Neural-network predictions for possibly hypothetical materials (not calculations)

## BaRh2Ge2 (space group I4/mmm)
ML-r2SCAN results
phonon cut-off frequency ν<sub>max</sub>: 263 cm⁻¹

## ordered Ca<sub>0.5</sub>Ba<sub>0.5</sub>O (space group Pna2<sub>1</sub>)
ML-r2SCAN results
phonon cut-off frequency ν<sub>max</sub>: 544 cm⁻¹

## LaOSe (space group Cmce)
ML-r2SCAN results
phonon cut-off frequency ν<sub>max</sub>: 503 cm⁻¹

## GdTeO<sub>4</sub> (space group C2/c)
ML-r2SCAN results
phonon cut-off frequency ν<sub>max</sub>: 730 cm⁻¹

## Y3NbO7 (space group P-1)
ML-r2SCAN results
phonon cut-off frequency ν<sub>max</sub>: 840 cm⁻¹

## BiNa<sub>2</sub>SbS<sub>4</sub> (space group P2<sub>1</sub>/m)
ML-r2SCAN+rVV10 results
phonon cut-off frequency ν<sub>max</sub>: 301 cm⁻¹

## CoAcSbO<sub>6</sub> (space group C2)
ML-r2SCAN+U results
phonon cut-off frequency ν<sub>max</sub>: 712 cm⁻¹

## GdBiSb<sub>3</sub>Ru<sub>2</sub>O<sub>15</sub> (space group P-1)
ML-r2SCAN results
phonon cut-off frequency ν<sub>max</sub>: 791 cm⁻¹

## ThNiH3 (space group Cmcm)
ML-r2SCAN results
phonon cut-off frequency ν<sub>max</sub>: 1678 cm⁻¹

## copper neptunium sulfide CuNpS<sub>2</sub> (space group P2<sub>1</sub>/c)
ML-r2SCAN results
phonon cut-off frequency ν<sub>max</sub>: 311 cm⁻¹

## GaCrZnTiF<sub>12</sub> (space group R-3)
ML-r2SCAN+U results
phonon cut-off frequency ν<sub>max</sub>: 713 cm⁻¹

## Si<sub>3</sub>AgAs<sub>3</sub> (space group P1)
ML-r2SCAN results
phonon cut-off frequency ν<sub>max</sub>: 466 cm⁻¹

## LiBaCe2(CO3)4F (space group P63/mmc)
ML-r2SCAN+U results
phonon cut-off frequency ν<sub>max</sub>: 1599 cm⁻¹

## Sc<sub>2</sub>CN (space group R-3m)
ML-r2SCAN results
phonon cut-off frequency ν<sub>max</sub>: 680 cm⁻¹

## Ge2VSe3 (space group R-3m)
ML-r2SCAN+rVV10 results
phonon cut-off frequency ν<sub>max</sub>: 287 cm⁻¹

## vanadium oxide VO (space group P6<sub>3</sub>/mmc)
ML-r2SCAN results
phonon cut-off frequency ν<sub>max</sub>: 610 cm⁻¹

## Sn<sub>3</sub>GeBi<sub>4</sub>S<sub>4</sub>O<sub>12</sub> (space group P2<sub>1</sub>/c)
ML-r2SCAN+rVV10 results
phonon cut-off frequency ν<sub>max</sub>: 832 cm⁻¹

## neptunium thallium lead selenide NpTl<sub>2</sub>Pb<sub>8</sub>Se<sub>13</sub> (space group P1)
ML-r2SCAN results
phonon cut-off frequency ν<sub>max</sub>: 185 cm⁻¹

## TaCr3Cu12Te2S14 (space group Pmc21)
ML-r2SCAN results
phonon cut-off frequency ν<sub>max</sub>: 429 cm⁻¹

## cesium palladium hydride Cs<sub>3</sub>PdH<sub>5</sub> (space group P4/mbm)
ML-r2SCAN results
phonon cut-off frequency ν<sub>max</sub>: 1745 cm⁻¹

## high-temperature Ir<sub>2</sub>LaSi<sub>2</sub>
ML-r2SCAN results
phonon cut-off frequency ν<sub>max</sub>: 401 cm⁻¹

## Nb-Ga compound NbGa (space group Cmcm)
ML-r2SCAN results
phonon cut-off frequency ν<sub>max</sub>: 287 cm⁻¹

## Gd<sub>8</sub>Se<sub>3</sub>SO<sub>8</sub> (space group P-3m1)
ML-r2SCAN results
phonon cut-off frequency ν<sub>max</sub>: 591 cm⁻¹

## KLaF4 (space group Pnma)
ML-r2SCAN results
phonon cut-off frequency ν<sub>max</sub>: 424 cm⁻¹